Surrogate-model predictions

ML-estimated HSE06 predicts that a nearest-neighbor pair of the Hf vacancy and Na at a Hf site in monoclinic HfO2 (remark: shallow levels aren't counted) has a (-3/-5) level measured from the valence band maximum of 2.52 eV.